# Approximate values from a learned model for possibly hypothetical materials

[ML-DFT-r2SCAN] Mn5Au2Mg (#71) (remark: probably metallic, and in good metals electrons carry most of the heat): κ_min = 0.718 W m-1 K-1
[ML-DFT-r2SCAN] CuTcTi2 (#123) (remark: probably metallic, and in good metals electrons carry most of the heat): κ_min = 1.11 W m-1 K-1
[ML-DFT-r2SCAN] La3Pt4Si2 (C2/m) (remark: probably metallic, and in good metals electrons carry most of the heat): κ_min = 0.489 W m-1 K-1
[ML-DFT-r2SCAN] Sc2GaZnSr (#107) (remark: probably metallic, and in good metals electrons carry most of the heat): κ_min = 0.670 W m-1 K-1
[ML-r2SCAN+rVV10] Ga21H19P (P1): κ_min = 0.693 W m-1 K-1
[ML-r2SCAN+rVV10] C13H8Br3AgCr2O (#7): κ_min = 0.639 W m-1 K-1
[ML-DFT-r2SCAN] La8IrAg2 (C2/m) (remark: probably metallic, and in good metals electrons carry most of the heat): κ_min = 0.299 W m-1 K-1
[ML-DFT-r2SCAN] Ga15Al2Sc3O30 (#2): κ_min = 1.77 W m-1 K-1
[ML-DFT-r2SCAN] BMoRh2 (P4/mmm) (remark: probably metallic, and in good metals electrons carry most of the heat): κ_min = 1.56 W m-1 K-1
[ML-DFT-r2SCAN] W6Rh2HgCo16S24 (#149): κ_min = 0.653 W m-1 K-1
[ML-DFT-r2SCAN] Ca2SiPt2CO10 (C2/c): κ_min = 1.27 W m-1 K-1
[ML-r2SCAN+rVV10] Fe6PtMn2 (#162) (remark: probably metallic, and in good metals electrons carry most of the heat): κ_min = 1.05 W m-1 K-1
[ML-DFT-r2SCAN] Y3AlTiS7 (P63): κ_min = 0.88 W m-1 K-1
[ML-DFT-r2SCAN] La2Ru2GeBe (#99) (remark: probably metallic, and in good metals electrons carry most of the heat): κ_min = 0.559 W m-1 K-1
[ML-DFT-r2SCAN] NiZn4S5 (#1): κ_min = 0.831 W m-1 K-1
[ML-DFT-r2SCAN] Ga2Pt2Ca (#139) (remark: probably metallic, and in good metals electrons carry most of the heat): κ_min = 0.580 W m-1 K-1
[ML-r2SCAN+U] AgNb4Mn2GeO16 (#2): κ_min = 1.38 W m-1 K-1
[ML-DFT-r2SCAN] GaAuCu6 (#187) (remark: probably metallic, and in good metals electrons carry most of the heat): κ_min = 0.89 W m-1 K-1
[ML-DFT-r2SCAN] Al4RhNi3La2 (#115) (remark: probably metallic, and in good metals electrons carry most of the heat): κ_min = 0.753 W m-1 K-1
[ML-r2SCAN+rVV10] CsKCd2As2 (P-1): κ_min = 0.371 W m-1 K-1
[ML-DFT-r2SCAN] Ti3Pt2Ga2 (Immm) (remark: probably metallic, and in good metals electrons carry most of the heat): κ_min = 0.91 W m-1 K-1
[ML-r2SCAN+U] Ga4CaTl3O12 (#38): κ_min = 1.24 W m-1 K-1
[ML-DFT-r2SCAN] RhOsTb (#74) (remark: probably metallic, and in good metals electrons carry most of the heat): κ_min = 0.704 W m-1 K-1
[ML-DFT-r2SCAN] Ir5Zn (#59) (remark: probably metallic, and in good metals electrons carry most of the heat): κ_min = 0.99 W m-1 K-1
[ML-r2SCAN+rVV10] GaY3S2 (#71) (remark: probably metallic, and in good metals electrons carry most of the heat): κ_min = 0.83 W m-1 K-1
[ML-DFT-r2SCAN] Mg2PtPd6 (#69) (remark: probably metallic, and in good metals electrons carry most of the heat): κ_min = 0.803 W m-1 K-1
[ML-r2SCAN+rVV10] RbS3 (#2): κ_min = 0.398 W m-1 K-1
[ML-DFT-r2SCAN] Ge2PtCu (#225) (remark: probably metallic, and in good metals electrons carry most of the heat): κ_min = 0.533 W m-1 K-1
[ML-DFT-r2SCAN] NbZnRhAu (Pmmm) (remark: probably metallic, and in good metals electrons carry most of the heat): κ_min = 0.88 W m-1 K-1
[ML-r2SCAN+rVV10] B5O2 (I4/mmm): κ_min = 3.10 W m-1 K-1
[ML-DFT-r2SCAN] Ga6LaAs2 (P-62m) (remark: probably metallic, and in good metals electrons carry most of the heat): κ_min = 0.528 W m-1 K-1
[ML-DFT-r2SCAN] ZrAg5Sc2 (#38) (remark: probably metallic, and in good metals electrons carry most of the heat): κ_min = 0.661 W m-1 K-1